Formula & Space group & Theory & Interband contribution to ε$_{2}$ at 0.5 eV \\
\hline
Au$_{3}$Ge$_{2}$ & No. 164 & ML-r2SCAN meta-GGA & 72 \\
InAgLaBa & No. 99 & ML-r2SCAN meta-GGA & 49 \\
Zn$_{3}$Ti$_{5}$Ba & No. 194 & ML-r2SCAN meta-GGA & 54 \\
Pt$_{2}$Y & No. 1 & ML-r2SCAN meta-GGA & 62 \\